All results below come from a machine-learned surrogate that estimates what the named method would give; none is a calculation or measurement. Some random noise has been added.

Checked the surrogate HSE06 defect-defect binding energy for an interstitial Hf atom with the Fe interstitial as its nearest neighbour in silicon (remark: all defects neutral) and got 1.1 eV.
For a complex of Y substituting for Si and the Cl interstitial at nearest-neighbour separation in silicon (remark: all defects neutral), the surrogate HSE06 defect-defect binding energy is 2.66 eV.
For a monovacancy with three Ga substituted in its first shell in Si (Fd-3m) with Au at an interstitial site attached, the sequential binding energy (energy with which the preformed neutral cluster holds one further neutral interstitial) expected from surrogate HSE06 is 4.5 eV.
For the neutral-pair binding energy of the first-neighbour pair formed by Ru on the Ge sublattice and interstitial Ni in SiGe, ordered as zinc blende (the real alloy is random), surrogate HSE06 yields 1.2 eV.
Using surrogate HSE06, we find that the pair binding energy for SiGe, ordered as zinc blende (the real alloy is random) in which a single Si vacancy has captured a single vanadium interstitial (remark: all defects neutral) is 2.9 eV.
Here the neutral-pair binding energy (positive when the pair is more stable than its separate neutral parts) for a complex of an extra S atom between lattice sites and one H atom in place of a host Ge atom at nearest-neighbour separation in germanium is given by surrogate HSE06 as 2.6 eV.
The neutral complex binding energy for an extra H atom between lattice sites and Pt on the Ge sublattice in adjacent positions in the Ge (Fd-3m) lattice, according to surrogate HSE06, is 2.3 eV.
